Surrogate-model predictions for real and hypothetical materials.

[ML-r²SCAN+rVV10 with HSE06 band edges] NiAl(110) [Pm-3m]/BaAu2O4(110) [I41/a] (remark: this method failed a lab check): n-SBH = 1.04 eV